Estimated by a model fitted to DFT

crystalline InGaZnO4, with Ga and Zn ordered in rows, Sn substituting for Zn and substitutional Mg on the In site on neighbouring sites by surrogate HSE06 -> binding energy for all-neutral constituents 3.17 eV
anatase TiO2, Cr_i interstitial next to a K atom at an interstitial site by ML-predicted HSE06 (remark: shallow levels aren't counted) -> E(+4/+3) − E_VBM 2.01 eV
rhombohedral LaAlO3 (space group R-3c), W on La's site next to interstitial Fe by surrogate HSE06 -> binding energy (positive if they attract) (W_La(+3) + Fe_i(+3) → W_La–Fe_i(+6)) -0.73 eV
alpha-quartz SiO2 (space group P3221), nearest-neighbour pair of the F_O substitutional defect and a single K interstitial by ML-HSE06 -> neutral binding energy 4.34 eV
bixbyite Y2O3, interstitial nitrogen beside a sulfur atom occupying an oxygen site by surrogate HSE06 -> binding energy (positive if they attract) (S_O(+2) + N_i(+2) → S_O–N_i(+4)) -0.15 eV
hafnon (HfSiO4), first-neighbour pair formed by W substituting for Si and one S atom in place of a host O atom by ML-predicted HSE06 (remark: shallow levels aren't counted) -> -2/-3 thermodynamic level (from VBM) 6.75 eV
zinc-blende CdTe, complex of boron substituting for cadmium and silicon on the cadmium site by ML-predicted HSE06 -> Fermi-level-dependent binding energy at the conduction band's bottom 0.28 eV
monoclinic HfO2, Na_Hf-Cr_i complex by surrogate HSE06 -> binding energy (positive if they attract) (between neutral defects) 7.84 eV